crystal & symmetry & theory & ε$_2$ at 2 eV excluding the intraband (Drude) term \\
\hline
orthorhombic Zr$_{13}$Sc$_3$NbCu$_3$Rh$_4$ & Pmmm & ML-DFT-r2SCAN & 21.9 \\